Machine-learning estimates, not calculations

* TaO2(100) grown on Cu6Sn5(100): ML-r2SCAN+rVV10 work of separation 0.62 J/m²
* Ca2SnO4(010) grown on tetragonal BaTiO3(110): ML-r2SCAN+rVV10 work of separation 1.86 J/m²
* Cr2AlC(0001) grown on CuAl2(101): ML-r2SCAN+rVV10 work of separation 4.12 J/m²
* CoSi(100) grown on ZrNi3(0001): ML-r2SCAN+rVV10 work of separation 4.08 J/m²
* Pb(100) grown on Cu3TaS4(100): ML-r2SCAN+rVV10 (remark: this method failed a lab check: work of separation) work of separation 0.78 J/m²
* Pa-3 RuS2(100) on Fm-3m MgSe(100): ML-r2SCAN+rVV10 work of separation 1.16 J/m²
* SrAg5(10-10) grown on Li(110): ML-r2SCAN+rVV10 work of separation 1.62 J/m²
* CrBr3(0001) grown on cubic HfO2(111): ML-r2SCAN+rVV10 work of separation 0.34 J/m²